Estimated by a model fitted to DFT

With estimated r2SCAN+rVV10, we obtain for tantalum diboride (10$\bar{1}$2) deposited on indium arsenide (110) (remark: this method failed a lab check: work of separation) a W$_{sep}$ of 1.9 J/m².
Calculations on digallium pentatelluride (100) deposited on RbSmS$_2$(0001) with estimated r2SCAN+rVV10 yield a W$_{sep}$ of 0.3 J/m².